Rough figures, taken from calculations and perturbed at random

monoclinic hafnium oxide [P21/c], complex formed by a silicon substitutional on hafnium and a zirconium substitutional on hafnium
functional: approximate HSE06
pairing energy (energy released on pairing) for Si(Hf)^{0} + Zr(Hf)^{0} ⇌ (Si(Hf)–Zr(Hf))^{0}: -0.2 eV

wurtzite AlN [P63mc], Be on Al's site next to S on N's site
functional: approximate HSE06
pairing energy (energy released on pairing) for Be(Al)^{-1} + S(N)^{+1} ⇌ (Be(Al)–S(N))^{0}: 1.72 eV

4H-silicon carbide [P63mc], complex formed by a boron substitutional on carbon and a silicon-on-carbon antisite
functional: approximate HSE06
pairing energy (energy released on pairing) for B(C)^{-1} + Si(C)^{0} ⇌ (B(C)–Si(C))^{-1}: -0.27 eV

gallium nitride, complex formed by a magnesium substitutional on gallium and a scandium substitutional on gallium
functional: approximate HSE06
pairing energy (energy released on pairing) for neutral defects: -0.28 eV

HfZrO4 [Pc], vacancy of O next to a vacancy of Zr, an ordered alloy
functional: approximate HSE06
remark: v_Zr can rearrange into a lower defect
pairing energy (energy released on pairing) for V(O)^{0} + V(Zr)^{-4} ⇌ (V(O)–V(Zr))^{-4}: -0.12 eV